About these data: all values are estimated by a machine-learned model of the named method and are neither calculated nor measured. Some random noise has been added.

For a complex of Y at the Si position and S at the N position in β-silicon nitride, the E_b (positive means attraction) for neutral defects expected from estimated DFT-HSE06 is about 5.77 eV.
The estimated DFT-HSE06 prediction for the binding energy (positive if they attract) (between neutral defects) of a substitutional Se impurity at the N site neighboring a native N interstitial in h-boron nitride is about 5.2 eV.
We consider a complex of a P atom occupying a Te lattice site and H at an interstitial site in ZnTe (No. 216), for which the estimated DFT-HSE06 association energy for neutral defects (> 0 is attractive) is 2.9 eV.
Entry for Cr substituting for Ti paired with a vanadium interstitial defect in tetragonal strontium titanium oxide: estimated DFT-HSE06 pairing energy (positive = bound) for neutral pair from neutral constituents = 4.2 eV.
For a chromium dopant on a beryllium site adjacent to an yttrium dopant on a beryllium site in wurtzite BeO (P6₃mc, no. 186), estimated DFT-HSE06 gives the binding energy of the complex for neutral defects (positive if bound) as 0.94 eV.
As for an adsorbed W atom as a nearest neighbour of a single O atom replacing S in monolayer WS2, the defect binding energy (pair and separate parts all uncharged, positive means bound) with estimated DFT-HSE06 comes out at about 0.4 eV.
In this work, the binding energy of the complex for neutral defects (positive if bound) for the palladium-ruthenium pair (Pd(Ga)–Ru(Ga)) in gallium nitride at the estimated DFT-HSE06 level is 1.68 eV.
We consider a pair made of Au at the N position and Bi at the N position in sinoite (Si2N2O), for which the estimated DFT-HSE06 E_bind for neutral pair from neutral constituents (isolated defects minus complex) is 0.99 eV.
